Machine-learning estimates, not calculations

| Crystal | Theory | Work of separation [J/m²] |
|---|---|---|
| F4̄3m ZnTe(111)A/R3̄m Cs₂O(0001) | ML-estimated r2SCAN+rVV10 | 0.29 |
| Fm-3m Rh(111) on P63/mmc Nb4AlC3(0001) | ML-estimated r2SCAN+rVV10 | 5.77 |
| R3̄ NaBiO₃(0001)/P6₃/mmc LiNbO₂(0001) | ML-estimated r2SCAN+rVV10 | 1.79 |
| Fm-3m Co2MnSi(110) on I4/m Hf5Te4(100) | ML-estimated r2SCAN+rVV10 | 1.49 |